These calculated values have been blurred a little, so none is exact.

Note on Co migration by the vacancy mechanism in Ru (P63/mmc, hcp, on Ru's site, paired with a vacancy of Ru): migration barrier in all three dimensions with approximate DFT-r2SCAN is 2.1 eV.
Within approximate DFT-HSE06, the migration barrier along [0 0 1] for Ag diffusing interstitially in β-silicon nitride (q = 0, unpaired electrons: 1) comes to 0.1 eV.
In the approximate DFT-r2SCAN description of the Sc–vacancy pair moving on the Ti sublattice in anatase titanium dioxide (q = -5) (remark: The guest and the vacancy have formal charges of one sign, so they may repel, and be kept together only by the definition), the migration energy in the (1 0 -1) plane is about 1.76 eV.
With exchange and correlation described by approximate DFT-r2SCAN, the migration barrier in all three dimensions for Ge diffusing interstitially in cuprite cuprous oxide (q = 0) (remark: The lowest form's or the saddle's largest moves, in the smaller cell and then in HSE06, add up to over 0.8 Å, so HSE06's value is less sure) is about 1.2 eV.
Q: What is the approximate DFT-HSE06 migration barrier in all three dimensions for H migration by the interstitial mechanism in GaP (F-43m, zinc-blende, charge -1)? A: 1.2 eV.
Question: For Cr diffusing interstitially in diamond-cubic silicon (q = +1, unpaired electrons: 5), what is the migration barrier in all three dimensions in approximate DFT-r2SCAN? Answer: 0.63 eV.
